These calculated values have been blurred a little, so none is exact.

For the shift of the VBO and CBO (In₀.₂₅Ga₀.₇₅N − GaN) of Fe substituting for Ga or In at the In₀.₂₅Ga₀.₇₅N/GaN(0001) interface (2.85×10¹⁴ atoms/cm²) (remark: a nearly equal site gives another shift), approximate HSE06 yields 0.0 eV.
As for the AlAs/GaAs(001) heterojunction with an interfacial Sb_As defect (1.56×10¹⁴ atoms/cm²), the shift of the VBO and CBO (AlAs − GaAs) with approximate r²SCAN comes out at 0.00 eV.
Density functional theory with approximate r²SCAN puts the shift in band alignment of Si₀.₇₅Ge₀.₂₅ with respect to silicon for substitutional C on Ge or Si sites at the Si₀.₇₅Ge₀.₂₅/Si(001) interface (1.69×10¹⁴ atoms/cm²) (remark: the alloy is an ordered stand-in) at about -0.01 eV.
Entry for the InAs/GaSb(001) heterojunction with an interfacial P_Sb defect (1.33×10¹⁴ atoms/cm²): approximate HSE06 shift of the VBO and CBO (InAs − GaSb) = 0.0 eV.
The shift of the VBO and CBO (Al₀.₅Ga₀.₅As − GaAs) obtained with approximate HSE06 for B in place of Al or Ga at the interface of Al0.5Ga0.5As on GaAs(001) (1.56×10¹⁴ per cm²) is about 0.01 eV.
Our approximate r²SCAN estimate of the shift in band alignment of GaAs with respect to germanium for Sn_Ge at the GaAs/Ge(110) heterointerface (1.46×10¹⁴ atoms/cm²) is about -0.01 eV.
